Q: What does ML-r²SCAN give for Ba2AlNpO6 (Fm-3m)?
A: The ΔE to next VB (same spin) is 0.533 eV.

Q: What does ML-r2SCAN+U give for MnTaO4 (C2/m)?
A: The ΔE to next VB (same spin) is 0.450 eV.

Task: estimate the ML-r2SCAN+U result for Cu2NiPaO6 (C2/m).
Answer: ΔE to next VB (same spin) 0.165 eV

Task: estimate the ML-r2SCAN+rVV10 result for C22K32MnN12O10 (P-1).
Answer: ΔE to next VB (same spin) 0.075 eV

Task: estimate the ML-r2SCAN+rVV10 result for C32H30Cu2N6Te6 (P-1).
Answer: ΔE to next VB (same spin) 0.210 eV

Q: What does ML-r²SCAN give for PbPdNpO6 (P-31c)?
A: The ΔE to next VB (same spin) is 0.014 eV.

Q: What does ML-r2SCAN+U give for Ca2WMoO6 (P21/c)?
A: The ΔE to next VB (same spin) is 0.007 eV.

Q: What does ML-r2SCAN+U give for Cu2MnMg2(AsO4)3 (C2/c)?
A: The ΔE to next VB (same spin) is 0.004 eV.